Properties predicted by machine learning for materials that may not exist (not first-principles results)

ML-r2SCAN meta-GGA predicts that a neutral silver-site vacancy (V_{Ag}) in AgHfSi (Pnma) (silver chemical potential at its upper limit) has a formation energy of 0.65 eV.